Re3Ca5O15F in Cc; ML-r2SCAN; glass limit of κ_lat: 0.93 W m-1 K-1
Ga4Ir4LaSr in Pnma; ML-r2SCAN; cohesive energy with SOC: 4.92 eV/atom
MnSnP2O8 in P21/m, T/K = 300; ML-r2SCAN+U; lattice thermal conductivity: 5.4 W m-1 K-1
Ca2Al3P9Pd12Pt4 in P-4m2; ML-r2SCAN; imaginary dielectric function ε_2 (interband only) at 2 eV: 14.9
NiSeSO6F2 in I-4; ML-r2SCAN+U+rVV10; estimated V(∂E_g^dir/∂V): -0.04 eV
ordered In0.5Ga0.5F3 in R-3; ML-r2SCAN; vibrational Helmholtz free energy at 298 K: 21 meV/atom
PbLiCs2Br5 in Ibam; ML-r2SCAN+rVV10 shifted to the HSE06 gap; refractive index at a wavelength of 589 nm: 1.92
Hf2NbC2 in C2/m; ML-r2SCAN; stiffness matrix element C66: 124.3 GPa
Sb7Au9 in I4/mmm; ML-r2SCAN; specific isochoric heat capacity c_v at T = 298 K: 0.148 J g⁻¹ K⁻¹
Rh4SmP in F-43m; ML-r2SCAN; density of states at the Fermi energy: 0.76 per eV per atom
MnV3Hf2 in Pmna; ML-r2SCAN; ρ_0λ along the best axis: 14.5 ×10⁻¹⁶ Ω m²
Ni7SN2 in Fm-3m; ML-r2SCAN; cohesive energy: 4.53 eV/atom
GaAg3C in Pm-3m; ML-r2SCAN; average sound velocity: 2.17 km s⁻¹
NiNb2O6 in P-31m; ML-r2SCAN+U; spacing of the two lowest conduction bands in the spin channel of the CBM: 0.02 eV
RuAl(110) on top of TiC(110); ML-r2SCAN+rVV10; interface spacing: 1.57 Å
amorphous (In2O3)0.585(SnO2)0.22(Al2O3)0.11(ZnO)0.085; ML-r2SCAN+rVV10 (remark: a learned potential made the glass); average coordination number of the cations: 5.47
SNi5Si2 in Immm; ML-r2SCAN; ρλ: 13.8 ×10⁻¹⁶ Ω m²
RbBeH3 in P21/c; ML-r2SCAN shifted to the HSE06 gap; birefringence value (Δn) at λ = 589 nm: 0.0228
PdRhMg3 in Pbam; ML-r2SCAN; ρ_calc: 5.78 g cm⁻³
ZnCa2Se3 in P-3m1; ML-r2SCAN; universal elastic anisotropy index: 0.49
HfZrPdO6 in Pc; ML-r2SCAN; specific isochoric heat capacity c_v at T = 298 K: 0.358 J g⁻¹ K⁻¹
La3BiNSn in P21/m; ML-r2SCAN+rVV10; imaginary dielectric function ε_2 (interband only) at 1.5 eV: 9.6
PtAg2F6 in P321, T/K = 300; ML-r2SCAN; percentage share of four-phonon interactions in the scattering of heat-conducting phonons: 23.2
BiNi6Ca2Sb in C2/m; ML-r2SCAN; lowest bare plasma energy over all polarisations: 2.29 eV
Cu2WTe4 in I-42m; ML-r2SCAN; max. piezo charge constant d (shear mode): 5.2 pC/N
PoTe2 in R-3m, iron-on-polonium substitution, Δμ at the growth limit of lowest defect ΔH_f; ML-r2SCAN+rVV10 with HSE06 band edges (remark: further charges may be stable); E_form at the VBM (q = -1): 1.21 eV
Y2FePr3 in Cmmm; ML-r2SCAN+rVV10; E: 47.3 GPa
Ga6Ce in P4/nbm, neutral cerium monovacancy; ML-r2SCAN; ΔM_tot per vacancy: 0.495 Bohr magnetons
SrMo(AsO4)2 in P-3; ML-r2SCAN+U; maximum sphere-projected spin moment: 1.18 Bohr magnetons
amorphous Ta25Si67H8 (2.512 g/cc); ML-r2SCAN+rVV10 (remark: a learned potential made the glass; the potential biases the coordination); average coordination number: 5.4
Na4TeI2 in I4/mmm; ML-r2SCAN + spin-orbit coupling; magnitude of the conduction-band spin splitting: 0.0 meV
GaAuZr in Pnma; ML-r2SCAN; min. plasma freq.: 2.07 eV